Estimates, from a fitted model

# ML-estimated volume per atom [Å³/atom]
KCe5C2Cl9.4Br0.6, 26
Zr6Ta2B2As3C3, 14.7
Cu3K5P4HO16, 14.0
K2Ba4Ag2TeN2O2, 26
Ga0.85Au0.15Cl3, 28
hexagonal PrZrGe3 (space group P6_3/mmc, No. 194), 21
Ba5Ce2Mn5In5, 30
Gd2H5, 11.2
K2InH2Br5O, 26
Ag2OsBr4Te2, 28
Ce3Sb, 31
C6H3ON, 10.1
Ta5Te4, 23
monoclinic TiAs2H4Se9 (space group P2_1/c, No. 14), 22
KCuB3H2O7, 10.8
rhombohedral Rb2NaBH6 (space group R-3m, No. 166), 15.0
MnO1.5Cl0.5, 14.0
Sr9Co4Rb2O14, 16.5
ZnSb2As4, 25
CeAl4Os, 18.1
Ta2Cs2V7HO24 (space group P21/m), 15.4
SiWO4, 10.7
PAsSe, 25
PrAgSe2, 25
PrErSe3, 26
F6ISbSe7, 24
orthorhombic K2InPMoO8 (space group Ibca, No. 73), 15.6
BaLiAlS3, 23
MnH9Cl2O4, 10.8
Sn3Ti2Ge3S6Te3, 24
CsPSeO2, 25
H2Se3Cl14, 26